Properties predicted by machine learning for real and hypothetical materials (not first-principles results):

ML-r2SCAN+rVV10 with HSE06 band edges gives a PtSi (100)/Na2O (111) stack (remark: this method failed a lab check) an n-type barrier height of 1.3 eV. ML-r2SCAN+rVV10 with HSE06 band edges gives a LaSe (100)/AlInP2 (001) [zincblende (100)] stack (remark: this method failed a lab check) an n-type barrier height of 0.8 eV.